# Approximate values from a learned model for materials that may not exist

ML-hybrid DFT (HSE06) predicts that Cu in an interstitial position (Cuᵢ) in monoclinic UCr₁₄Ni₈Be₈O₄₀ (space group P2/m) (remark: further charges may be stable) has a transition level above valence band (0/-1) of 3.1 eV. ML-DD-RSH-CAM gives Au vacancy in Zr15Si2Te7PbAu14Se27 (space group Imm2) (remark: further charges may be stable) a transition level above valence band (0/-1) of 0.1 eV. ML-r²SCAN with HSE06 band edges predicts that substitutional Fe on the Ca site (FeCa) in monoclinic Lu₂La₆CaSrO₁₅ (space group P2₁/m) (remark: further charges may be stable) has a transition level above valence band (0/-1) of 3.3 eV. ML-hybrid DFT (HSE06) predicts that substitutional F on the S site (FS) in wurtz-stannite CdAg₂GeS₄ (remark: further charges may be stable) has a transition level above valence band (0/-1) of 1.4 eV. ML-r²SCAN with HSE06 band edges gives B on As's site in MgAs (space group Pbca) (remark: further charges may be stable) a transition level above valence band (0/-1) of 0.5 eV. ML-hybrid DFT (HSE06) gives substitutional Sb on the Te site (SbTe) in hexagonal CdTe (space group P6₃mc) (remark: further charges may be stable) a transition level above valence band (0/-1) of 0.4 eV. ML-r²SCAN with HSE06 band edges predicts that substitutional Fe on the Br site (FeBr) in orthorhombic Mg₂NBr (space group Pna2₁) (remark: further charges may be stable) has a transition level above valence band (0/-1) of 2.4 eV. ML-hybrid DFT (HSE06) gives a native N interstitial (Nᵢ) in triclinic C₆H₁₂N₂O₃ (space group P1̄) (remark: further charges may be stable) a transition level above valence band (0/-1) of 3.3 eV. ML-r²SCAN with HSE06 band edges gives Mn on Sc's site in Sc2Cu2Te2SO (space group C2/c) (remark: further charges may be stable) a transition level above valence band (0/-1) of 0.1 eV. ML-r²SCAN+rVV10 with HSE06 band edges gives C on Te's site in Te2O3F2 (space group P-1) (remark: further charges may be stable) a transition level above valence band (0/-1) of 2.8 eV. ML-r²SCAN with HSE06 band edges gives substitutional Rh on the Ta site (RhTa) in monoclinic TaMg₂N₃ (space group C2/m) (remark: further charges may be stable) a transition level above valence band (0/-1) of 0.5 eV. ML-r²SCAN+rVV10 with HSE06 band edges predicts that F on S's site in GeSeS (space group P21/c) (remark: further charges may be stable) has a transition level above valence band (0/-1) of 1.4 eV. ML-DD-RSH-CAM gives H in an interstitial position (Hᵢ) in cubic BiPdY (space group F4̄3m) (remark: further charges may be stable) a transition level above valence band (0/-1) of 0.0 eV. ML-r²SCAN with HSE06 band edges gives Mg on Sc's site in Sr2BiScO6 (space group P21/c) (remark: further charges may be stable) a transition level above valence band (0/-1) of 0.9 eV. ML-DD-RSH-CAM gives a Te vacancy (VTe) in orthorhombic ordered Bi₂Te₂.₅Se₀.₅ (space group Amm2) (remark: further charges may be stable) a transition level above valence band (0/-1) of 0.6 eV. ML-DD-RSH-CAM gives substitutional Li on the Sr site (LiSr) in monoclinic TaGaSrO₅ (space group C2/c) (remark: further charges may be stable) a transition level above valence band (0/-1) of 2.1 eV. ML-r²SCAN+rVV10 with HSE06 band edges gives C on P's site in Ag3P11 (space group Cm) (remark: further charges may be stable) a transition level above valence band (0/-1) of 0.1 eV. ML-r²SCAN+rVV10 with HSE06 band edges predicts that substitutional Li on the Mg site (LiMg) in zinc-blende MgTe (remark: further charges may be stable) has a transition level above valence band (0/-1) of 0.8 eV. ML-hybrid DFT (HSE06) predicts that a N vacancy (VN) in monoclinic Ti₃Ge₉N₈O₁₂ (space group Cm) (remark: further charges may be stable) has a transition level above valence band (0/-1) of 3.0 eV. ML-r²SCAN with HSE06 band edges predicts that Mg on Al's site in SrAl4Te7 (space group Pmn21) (remark: further charges may be stable) has a transition level above valence band (0/-1) of 0.4 eV. ML-r²SCAN with HSE06 band edges gives Cr on Zr's site in ZrO2 (space group Pbca) (remark: further charges may be stable) a transition level above valence band (0/-1) of 2.0 eV. ML-hybrid DFT (HSE06) gives Li on Zn's site in AgCuZnSnTe4 (space group I-4) (remark: further charges may be stable) a transition level above valence band (0/-1) of 0.0 eV. ML-hybrid DFT (HSE06) gives a Cu-on-La antisite (CuLa) in tetragonal CuLa₂BaO₅ (space group P4/mbm) (remark: further charges may be stable) a transition level above valence band (0/-1) of 0.7 eV. ML-r²SCAN+rVV10 with HSE06 band edges predicts that substitutional N on the Se site (NSe) in trigonal HfMgSe₃ (space group P3̄1m) (remark: further charges may be stable) has a transition level above valence band (0/-1) of 0.0 eV.